Read every value below as a machine-learned estimate of what the stated method would give, not as a calculation or measurement. Some random noise has been added.

The binding energy (neutral pair relative to its separate neutral parts, positive if bound) for Li at an interstitial site directly beside one Mg atom in place of a host Si atom in SiC (F-43m), according to estimated HSE06, is 2.53 eV.
The interfacial segregation energy (energy at the preferred interface site, taking the semiconductor interior as zero) that estimated r2SCAN assigns to one O atom in an interstitial position in the interfacial region of YCu2/Si(111) (remark: an idealized interface) is about -0.99 eV.
Estimated r2SCAN segregation energy (best interface site versus semiconductor bulk, negative values favour pile-up) for the amorphous Y0.9Hf0.1O1.55/SiGe3(001) heterointerface hosting the N interstitial (remark: an idealized interface; a learned potential made the glass): about -0.9 eV.
Here the neutral-pair binding energy for the 1NN complex of one Se atom in place of a host Te atom with the Te monovacancy in CdTe (F-43m) is given by estimated HSE06 as about 0.2 eV.
The estimated HSE06 prediction for the binding energy (energy released when two neutral defects form a neutral pair) of the Ti_Sc substitutional defect as a nearest neighbour of an interstitial Mn atom in bixbyite Sc2O3 is 0.83 eV.
The minimum segregation energy (interface minus semiconductor interior, at the most favourable site) for a substitutional N atom at the plane of contact between Li and Si(001) (remark: an idealized interface), according to estimated r2SCAN, is about -2.9 eV.
The estimated r2SCAN+rVV10 interfacial work of separation (both surfaces relaxed, impurity retained by the one that binds it more strongly) for the Ga(010)/MgF2(110) (rutile structure) interface with 5.9e14 atoms/cm² of S (remark: this method failed a lab check: a work of adhesion's change between two substrates) is 0.28 J/m².
